Estimated by a model fitted to DFT

## c-Si, Pd_Si-Cu_i pair
ML-HSE06 results
remark: shallow levels aren't counted
ε(0/-1) referenced to the valence band edge: 0.85 eV

## 4H-SiC in P63mc, S replacing a Si atom beside Mg on the Si site
ML-predicted HSE06 results
binding energy of the 0 complex: 2.13 eV

## wurtzite GaN in P63mc, Cl_N-S_N complex
surrogate HSE06 results
remark: shallow levels aren't counted
+3/+1 level relative to the VBM: 2.62 eV

## polar orthorhombic HfO2 in Pca21, C_O-Nb_Hf pair
ML-predicted HSE06 results
remark: shallow levels aren't counted
energy of the -3/-4 transition below the conduction band bottom: 0.23 eV

## monoclinic ZrO2, complex formed by vanadium at an interstitial site and a rhenium substitutional on zirconium
ML-estimated HSE06 results
binding energy (positive if they attract) (Re_Zr(0) + vanadium_i(0) → Re_Zr–vanadium_i(0)): 0.98 eV

## β-Ga2O3, C on O's site next to interstitial O
ML-predicted HSE06 results
binding energy (positive if they attract) (C_O(0) + O_i(0) → C_O–O_i(0)): 2.03 eV

## α-Al2O3, Na_Al substitution beside Ca substituting for Al
ML-estimated HSE06 results
binding energy (positive if they attract) (between neutral defects): 1.27 eV